Surrogate-model predictions for possibly hypothetical materials.

| formula | space group | functional | remark | highest Γ-point phonon frequency [cm^-1] |
|---|---|---|---|---|
| Zn2GaSbO6 | R3 | ML-r²SCAN | without LO-TO splitting | 718 |
| CrCuHgMoO8 | Imma | ML-r2SCAN+rVV10 | without LO-TO splitting | 981 |
| Gd3ErO6 | R-3 | ML-r²SCAN | without LO-TO splitting | 596 |
| BaSrMn3Sn2P2O13 | P-42m | ML-r2SCAN+U | without LO-TO splitting | 992 |
| RbCeS2 | R-3m | ML-r2SCAN+rVV10 | without LO-TO splitting | 251 |
| Ag2ZnSiSe4 | Pmn2_1 | ML-r²SCAN | without LO-TO splitting | 417 |
| VSn2 | Fddd | ML-r²SCAN | without LO-TO splitting | 257 |
| BST 50/50 | P4/mmm | ML-r2SCANh | without LO-TO splitting | 721 |